Machine-learning estimates, not calculations

Nb3Sn(111) on top of CaCd2As2(0001) | ML-predicted r2SCAN+rVV10 (remark: this method failed a lab check: work of separation) | work of separation per unit area: 2.42 J/m2